In place of calculations or measurements, all entries below give a machine-learned model's estimate of what the named method would yield. Some random noise has been added.

Note that the ML-r2SCAN dopant segregation energy (positive if the dopant prefers the semiconductor interior to every interface site) for Zn occupying one Ge site at the plane of contact between ScAs and Ge(111) (remark: an idealized interface) is -0.5 eV.
Question: For Te on a host lattice site at the plane of contact between Au3Zn and Si(111) (remark: an idealized interface), what is the interfacial segregation energy (energy at the preferred interface site, taking the semiconductor interior as zero) in ML-r2SCAN? Answer: -1.6 eV.
For reference, the ML-r2SCAN best-site segregation energy for substitutional P at the Sn/Si(110) interface (remark: an idealized interface) is -0.8 eV.
When GdSi on Ge(110) with an extra Na atom between lattice sites at the interface (remark: an idealized interface) is treated with ML-r2SCAN, the segregation energy (energy change on moving the dopant from inside the semiconductor to its most stable interface site) is -2.28 eV.
